# Machine-learning estimates for possibly hypothetical materials

H<sub>2</sub>Sr<sub>3</sub>CeO<sub>6</sub> (space group Aea2, #41) | ML-r2SCAN + SOC | conduction spin splitting coefficient α 0.0698 eV Å